Estimated by a model fitted to DFT

crystal & symmetry & case & functional & remark & result \\
\hline
m-HfO2 & - & Si atom occupying a Hf site next to an extra, interstitial C atom & ML-HSE06 & shallow levels aren't counted & +4/+2 level, VBM-referenced 2.6 eV \\
SiC & P63mc & migration of interstitial Zr, 4H, charge +2 & surrogate r2SCAN & - & activation energy for migration 2.34 eV \\